ML estimates.

Compound & Symmetry & Method & e⁻ polaron binding energy [meV] \\
\hline
ZnSb2 & Pna2_1 & ML-r²SCAN & 0 \\
Ho4B6O15 & C2/c & ML-r²SCAN & 306 \\
ZnY2TeS3 & P1 & ML-r2SCAN+rVV10 and r2SCAN & 42 \\
Li3Sb & Fm-3m & ML-r2SCAN+rVV10 and r2SCAN & 26 \\
Ba2CaAl2P4 & P1 & ML-r2SCAN+rVV10 and r2SCAN & 29 \\
Na2P2O5F2 & C2/c & ML-r²SCAN & 179 \\
TbMnMo5S8 & P1 & ML-r2SCAN+rVV10 and r2SCAN & 24 \\
Ga2SiO5 & C2/c & ML-r²SCAN & 131 \\